Machine-learning estimates for known or invented materials (not simulated directly):

At the ML-r2SCAN+rVV10 level, tetragonal MoB(001) deposited on hexagonal NbB2(0001) (remark: this method failed a lab check) shows a work of separation W_sep of 5.6 J/m². According to ML-r2SCAN+rVV10, cubic LiCl(100) deposited on cubic AlP(110) (remark: this method failed a lab check) has a work of separation W_sep of 0.4 J/m². At the ML-r2SCAN+rVV10 level, tetragonal YSi2(001) deposited on trigonal TiSe2(0001) (remark: this method failed a lab check) shows a work of separation W_sep of 0.7 J/m². At the ML-r2SCAN+rVV10 level, cubic TiW(110) [bcc (110)] deposited on hexagonal BaAg5(10-10) (remark: this method failed a lab check) shows a work of separation W_sep of 2.7 J/m². At the ML-r2SCAN+rVV10 level, cubic Ca(110) deposited on hexagonal AlTi4N3(0001) (remark: this method failed a lab check) shows a work of separation W_sep of 2.1 J/m². According to ML-r2SCAN+rVV10, tetragonal Mg2NF(001) deposited on cubic ZnSe(110) (remark: this method failed a lab check) has a work of separation W_sep of 0.6 J/m². At the ML-r2SCAN+rVV10 level, tetragonal Ta5Ge3(110) deposited on monoclinic PbTi3O7(100) (remark: this method failed a lab check) shows a work of separation W_sep of 2.2 J/m². At the ML-r2SCAN+rVV10 level, hexagonal BaAgSb(10-12) deposited on cubic MgTe2(110) (remark: this method failed a lab check) shows a work of separation W_sep of 1.1 J/m². At the ML-r2SCAN+rVV10 level, cubic SiGe(110) deposited on triclinic In4Sn3O12(001) (remark: this method failed a lab check) shows a work of separation W_sep of 2.2 J/m². At the ML-r2SCAN+rVV10 level, cubic PrHg(110) deposited on monoclinic As2S3(010) (remark: this method failed a lab check) shows a work of separation W_sep of 1.9 J/m². According to ML-r2SCAN+rVV10, cubic CdTe(111)A deposited on hexagonal MoS2(0001), fit 2 (remark: this method failed a lab check) has a work of separation W_sep of 0.3 J/m². At the ML-r2SCAN+rVV10 level, orthorhombic MgTi2O5(001) deposited on SiC(110) (F-43m) (remark: this method failed a lab check) shows a work of separation W_sep of 1.9 J/m². At the ML-r2SCAN+rVV10 level, cubic Cu(110) deposited on tetragonal HgCdTe2(112) [zincblende (110)] (remark: this method failed a lab check) shows a work of separation W_sep of 1.5 J/m². According to ML-r2SCAN+rVV10, P63/mmc Mg(10-10) on P-43m Cu3TaS4(100) (remark: this method failed a lab check) has a work of separation W_sep of 1.0 J/m². According to ML-r2SCAN+rVV10, TaN(10-10) (P-6m2) deposited on cubic PbS(100) (remark: this method failed a lab check) has a work of separation W_sep of 0.6 J/m². At the ML-r2SCAN+rVV10 level, P63/mmc Cr2AlC(0001) on Pm-3m YB6(111) (remark: this method failed a lab check) shows a work of separation W_sep of 4.1 J/m². At the ML-r2SCAN+rVV10 level, triclinic HfZrO4(001) [baddeleyite (001)] deposited on trigonal Si3N4(10-10) (remark: this method failed a lab check) shows a work of separation W_sep of 2.9 J/m². At the ML-r2SCAN+rVV10 level, I4/m Zr5Te4(100) on P-4m2 InGaP2(001) [zincblende (100)] (remark: this method failed a lab check) shows a work of separation W_sep of 0.7 J/m². According to ML-r2SCAN+rVV10, orthorhombic Sc2Se3(001) deposited on rhombohedral RbYS2(10-14) (remark: this method failed a lab check) has a work of separation W_sep of 0.8 J/m². At the ML-r2SCAN+rVV10 level, cubic MgO(100) deposited on cubic CoSi2(111) (remark: this method failed a lab check) shows a work of separation W_sep of 0.9 J/m². At the ML-r2SCAN+rVV10 level, hexagonal Nb3Te4(10-10) deposited on monoclinic La2Si2O7(001) (remark: this method failed a lab check) shows a work of separation W_sep of 1.0 J/m². According to ML-r2SCAN+rVV10, Fm-3m TiN(100) on F-43m ZnSe(110) (remark: this method failed a lab check) has a work of separation W_sep of 0.6 J/m². According to ML-r2SCAN+rVV10, monoclinic SrBi2O4(100) deposited on cubic Li2Te(110) (remark: this method failed a lab check) has a work of separation W_sep of 0.4 J/m². At the ML-r2SCAN+rVV10 level, cubic LaZn(110) deposited on cubic InP(110) (remark: this method failed a lab check) shows a work of separation W_sep of 2.0 J/m². At the ML-r2SCAN+rVV10 level, monoclinic Pt3Si(10-1) deposited on orthorhombic CaCl2(110) (remark: this method failed a lab check) shows a work of separation W_sep of 0.5 J/m². At the ML-r2SCAN+rVV10 level, Pnma Cs2S(100) on P4mm PbTiO3(100) (remark: this method failed a lab check) shows a work of separation W_sep of 0.7 J/m². At the ML-r2SCAN+rVV10 level, hexagonal Ru(10-10) deposited on trigonal Ge2Sb2Te5(0001) (remark: this method failed a lab check) shows a work of separation W_sep of 2.3 J/m². According to ML-r2SCAN+rVV10, cubic C(110) deposited on orthorhombic SrZrO3(001) (remark: this method failed a lab check) has a work of separation W_sep of 2.1 J/m². At the ML-r2SCAN+rVV10 level, rhombohedral Bi2Se3(0001) deposited on cubic Cu3NbS4(110) (remark: this method failed a lab check) shows a work of separation W_sep of 0.4 J/m². At the ML-r2SCAN+rVV10 level, cubic Au(110) deposited on cubic LiAlSi(110) (remark: this method failed a lab check) shows a work of separation W_sep of 2.3 J/m². According to ML-r2SCAN+rVV10, cubic ScSe(100) deposited on monoclinic Ni3Sn4(100) (remark: this method failed a lab check) has a work of separation W_sep of 1.8 J/m². According to ML-r2SCAN+rVV10, cubic NdTe(100) deposited on tetragonal HfSiS(001) (remark: this method failed a lab check) has a work of separation W_sep of 0.9 J/m².